{"compound": "BaCo2P4 (105)", "space_group": "I4/mmm", "method": "ML-r2SCAN meta-GGA", "work function [eV]": 3.41}
{"compound": "Cr2Sb3", "space_group": "C2/m", "system": "(11-2) surface", "method": "ML-r2SCAN meta-GGA", "work function [eV]": 4.56}